A fitted model's guesses (not first-principles results):

Compound & Method & Free energy of grain boundary segregation [eV] \\
\hline
calcium in copper at 500 K & ML-r2SCAN & -1.39 \\